According to ML-r2SCAN+rVV10, the TiO2-terminated cubic perovskite-structured strontium titanate (001)/osmium(0001) interface (remark: this method failed a lab check) has an interfacial work of separation of 1.76 J/m². At the ML-r2SCAN+rVV10 level, amorphous Te40Ge31Pb29 oxide (remark: a learned potential made the glass) shows a density ρ of 6.05 g/cm^3. At the ML-HSE level, tetragonal AlCa6Cu12Mg3W3 [I4/mcm, No. 140] shows an estimated bandgap energy of 0.00 eV. According to ML-r2SCAN+rVV10, cubic Cu3NbS4 (1 1 0) [P-43m, No. 215] has an ionisation energy of 5.00 eV. According to ML-r2SCAN+U and HSE06, monoclinic F4TlZn [C2/c, No. 15] has a static dielectric constant of 13.1. According to ML-r²SCAN, cubic C3Hf3NTa (2 2 1) [Pm-3m, No. 221] has a specific surface energy of 2.65 J/m². At the ML-r2SCAN+rVV10 with HSE06 band edges level, monolayer GaTe on Ir(111) (remark: this method failed a lab check) shows a Schottky barrier to the conduction band of 0.82 eV. According to ML-r²SCAN, FeBa/amorphous silica (remark: a learned potential made the glass) has an unrelaxed work of adhesion of 2.30 J/m². At the ML-r²SCAN level, Sc3MoMn8 [R3m] shows a formation enthalpy of -0.03 eV/atom. According to ML-r2SCAN+rVV10, the bismuth(0001)–1L-TiS3 interface has a rigid work of separation of 0.35 J/m². According to ML-r²SCAN, tetragonal I3O24Rb3S2Se4 [I4/mmm, No. 139] has a CBM effective mass of 1.33 m₀. According to ML-r²SCAN, triclinic B6In4O18RuTi [P-1, No. 2] has an incompressibility of 185 GPa. According to ML-r2SCAN+rVV10, Fm-3m aluminum(110) on R-3m boron subarsenide (01-12) (remark: this method failed a lab check) has an interfacial work of separation of 2.53 J/m². According to ML-r²SCAN, tetragonal CIrMgNi2 [P4/mmm, No. 123] has a Drude plasma energy ħΩ_p of 3.83 eV. At the ML-r2SCAN+rVV10 with HSE06 band edges level, an I-42d CuBSe2(101)/Pnma lanthanum indate (100) heterostructure shows a valence-band edge of the film above that of the substrate of 2.42 eV. At the ML-HSE06 + spin-orbit coupling level, the InGaSb (In content 25%)/InAlAs (In content 75%) heterojunction, strained to InP (001) (remark: this method failed a lab check) shows a valence-band edge of the first layer above that of the second layer of 1.03 eV. At the ML-r²SCAN level, crystalline silver/amorphous silica (remark: a learned potential made the glass; this method failed a lab check) shows an effective work function (EWF) of 4.13 eV. According to ML-r²SCAN, monoclinic Au3EuSn2 (0 0 1) [C2/m, No. 12] has a WF of 4.12 eV. According to ML-r²SCAN, CaPdGe3 [Pm-3n] has a formation enthalpy of -0.41 eV/atom. At the ML-r²SCAN level, Mg5Be2Te7 [P6422] shows a r2SCAN electronic dielectric constant of 6.62. At the ML-DD-r2SCANH with spin-orbit coupling level, tetragonal BLiSe2 [I-42d, No. 122] shows an estimated bandgap energy of 3.37 eV. According to ML-r²SCAN, orthorhombic RuSc [Cmcm, No. 63] has an average linear thermal expansion coefficient at room temperature of 8.6 10⁻⁶/K. At the ML-r2SCAN with HSE06 band edges level, a Nb5Te4 contact on 3C-SiC(001) (remark: this method failed a lab check) shows a Schottky barrier to the conduction band of 0.29 eV. At the ML-r2SCAN with HSE06 band edges level, Zr2Ga on GaP(110) (remark: this method failed a lab check) shows a Schottky barrier to the conduction band of 1.08 eV. At the ML-r2SCAN+rVV10 level, double-layer Pt3Te2 (remark: this method failed a lab check) shows a work of adhesion of 0.668 J/m². According to ML-r²SCAN, LaYPd2Ru2O12 [C2] has an estimated bandgap energy of 0.71 eV. According to ML-r²SCAN, Cu and Si on each other's sites in cubic Cu3Si (tricopper silicide) [Pm-3n, No. 223] (charge: 0) has an energy required to interchange two atoms on nearby lattice sites of 0.95 eV. At the ML-r2SCAN+rVV10 level, amorphous 64ZnO-22SiO2-14SnO2 (mol%) (remark: a learned potential made the glass) shows a formation energy per atom of -1.99 eV/atom. At the ML-HSE level, C4H6BaCrF5N2 [C2/c] shows an optical permittivity ε_opt of 2.45. According to ML-r²SCAN, hexagonal Ga3Re2Sc3 (0001) [P6_3/mcm, No. 193] has a WF of 3.60 eV. According to ML-r2SCAN+rVV10 with HSE06 band edges, a Cmcm YGe3(021)/R-3c indium fluoride (10-14) Schottky contact (remark: this method failed a lab check) has a Schottky barrier to the conduction band of 0.73 eV. According to ML-r2SCAN with HSE06's shift, a-As11Ge2S87 (remark: a learned potential made the glass; this method failed a lab check) has an estimated Tauc optical gap of 2.37 eV.